Estimates for ideal, clean interfaces

estimated r2SCAN+rVV10 gives the PtCoO2(11−20)/titanium nitride (001) interface (remark: this method has passed no lab check, and failed one on pairs that react) a work of separation (WoS) of 2.21 J/m2.
estimated r2SCAN+rVV10 gives P4/mmm FePd(101) on I4122 CdAs2(100) (remark: this method failed a lab check: work of separation) a work of interfacial separation of 1.73 J/m2.
estimated r2SCAN+rVV10 gives orthorhombic Y3Ge5(011) on cubic scandium monoselenide (100) a work of interfacial separation of 1.09 J/m2.
estimated r2SCAN+rVV10 predicts that Fd-3m YIr2(111) on Im-3m W(100) has a work of interfacial separation of 4.64 J/m2.
estimated r2SCAN+rVV10 gives orthorhombic dicobalt silicide (100) on orthorhombic niobium monoboride (010) a work of interfacial separation of 6.05 J/m2.
estimated r2SCAN+rVV10 gives monoclinic Cu2SiSe3(010) on orthorhombic molybdenum trioxide (100) a work of interfacial separation of 0.66 J/m2.
estimated r2SCAN+rVV10 predicts that Pm-3m NbRh3(110) on Immm LiC(011) (remark: this method failed a lab check: work of separation) has a work of interfacial separation of 2.34 J/m2.
estimated r2SCAN+rVV10 gives tetragonal Ti5Si4(001) on cubic zirconium nitride (100) a work of interfacial separation of 2.76 J/m2.
estimated r2SCAN+rVV10 gives P6422 TaSi2(10-10) on F-43m ZnS(110) (remark: this method failed a lab check: work of separation) a work of interfacial separation of 1.56 J/m2.
estimated r2SCAN+rVV10 gives B2 TbMg(100) on B2 YAg(110) a work of interfacial separation of 2.13 J/m2.
estimated r2SCAN+rVV10 gives cubic YMg(110) on trigonal silica(10-10) (remark: this method failed a lab check: work of separation) a work of interfacial separation of 3.43 J/m2.
estimated r2SCAN+rVV10 predicts that tetragonal molybdenum dioxide (101) on trigonal Sb2Te(0001) has a work of interfacial separation of 0.74 J/m2.
estimated r2SCAN+rVV10 gives I-42d CuAlS2(101) on P-3m1 MgCl2(0001) a work of interfacial separation of 0.17 J/m2.
estimated r2SCAN+rVV10 predicts that Cmcm BaPd(010) on P6/mmm ScB2(0001) has a work of interfacial separation of 2.04 J/m2.
estimated r2SCAN+rVV10 predicts that RuAl(110) on Ta-ended Ta2B(001) (CuAl2 structure) (remark: this method has passed no lab check, and failed one on pairs that react) has a work of separation (WoS) of 4.97 J/m2.
estimated r2SCAN+rVV10 gives tetragonal yttrium phosphate (110) on cubic potassium zinc fluoride (110) a work of interfacial separation of 0.82 J/m2.
estimated r2SCAN+rVV10 gives rhombohedral RbTbSe2(10-14) on cubic lead telluride (110) a work of interfacial separation of 0.43 J/m2.
estimated r2SCAN+rVV10 predicts that indium monoselenide (0001) [P63/mmc] on tetragonal Sr4As2O(001) has a work of interfacial separation of 0.44 J/m2.
estimated r2SCAN+rVV10 predicts that P63/mmc Zn(0001) on P212121 Ag2GeO3(001) (remark: this method failed a lab check: work of separation) has a work of interfacial separation of 1.78 J/m2.
estimated r2SCAN+rVV10 predicts that rhombohedral molybdenum disulfide (0001) on hexagonal potassium bismuthide (10-10) has a work of interfacial separation of 0.34 J/m2.
estimated r2SCAN+rVV10 gives tetragonal CuAu(101) on rhombohedral NaRhO2(10-14) (remark: this method failed a lab check: work of separation) a work of interfacial separation of 1.35 J/m2.
estimated r2SCAN+rVV10 predicts that cubic YMg(100) on cubic Nb3Pt(110) has a work of interfacial separation of 3.85 J/m2.
estimated r2SCAN+rVV10 gives hexagonal yttrium diboride (10-10) on tetragonal Ti5Si4(100) a work of interfacial separation of 4.52 J/m2.
estimated r2SCAN+rVV10 gives hexagonal hafnium(0001) on orthorhombic vanadium monoboride (010) a work of interfacial separation of 5.25 J/m2.